Formula & Space group & Functional & Modulus of rigidity (G) [GPa] \\
\hline
ScCu4Ge & Pc, No. 7 & ML-r2SCAN meta-GGA & 52 \\
MgCrCuNiO6 & P-1, No. 2 & ML-r2SCAN+U & 57 \\
Zr6MnAs2 & Cmcm, No. 63 & ML-r2SCAN meta-GGA & 63 \\
C18H15NO2 & P-1 & ML-r2SCAN+rVV10 & 5.4 \\